Estimated by a model fitted to DFT

- tetragonal TiAl(101) on tetragonal WB(001): estimated r2SCAN+rVV10 work of separation 4.38 J/m²
- Fm-3m Al(111) on P63/mmc Li3P(10-10): estimated r2SCAN+rVV10 (remark: this method failed a lab check: work of separation) work of separation 0.66 J/m²